# Approximate values from a learned model for materials that may not exist (not simulated directly)

ML-HSE06 + spin-orbit coupling run on Ga0.5625Al0.4375Sb–AlSb0.875As0.125 heterointerface (substrate: In0.875Al0.125As(001)) (remark: this method failed a lab check) finished: E_c(second layer) - E_c(first layer) = -0.01 eV
ML-DFT-r2SCAN run on cubic elpasolite Cl6Cs2NaTm finished: K_0 = 23.1 GPa
ML-r²SCANh run on N2SeZr2 (space group P63/mmc) finished: total (electronic + ionic) dielectric constant = 20.5
ML-DFT-r2SCAN run on amorphous Si77N23 oxynitride with 15% N (remark: a learned potential made the glass) finished: ε_s = 5.18
ML-HSE06 + spin-orbit coupling run on Al0.75Ga0.25P/GaP on Al0.75Ga0.25P(110) (remark: this method failed a lab check) finished: E_c(second layer) - E_c(first layer) = 0.44 eV
ML-DFT-r2SCAN run on H4InTl(001) slab (space group P42/nmc) finished: ionization potential (IP) = 5.13 eV
ML-HSE06 + spin-orbit coupling run on In0.25Al0.0625Ga0.6875As–Al0.8125In0.1875As heterointerface (substrate: GaAs(001)) (remark: this method failed a lab check) finished: E_c(second layer) - E_c(first layer) = 0.34 eV
ML-r²SCAN+rVV10 run on Ca(110)/NaCl(100) junction, fit 3 (remark: this method failed a lab check) finished: interfacial work of separation = 0.24 J/m2
ML-DFT-r2SCAN run on CoN2O7Sr (space group Imma) finished: conduction-band effective mass = 6.9 m_e
ML-DFT-r2SCAN run on In2IrRh4Zn3Zr3 (space group P-6) finished: K_0 = 159 GPa
ML-DFT-HSE06 run on Ac6Mg2O33Pt6Ta4 (space group Pc) finished: predicted band gap = 2.83 eV
ML-DFT-r2SCAN run on SrLaAl5Ni5Au8 (space group P-43m) finished: bulk resistivity at room temperature = 32.3 micro-ohm cm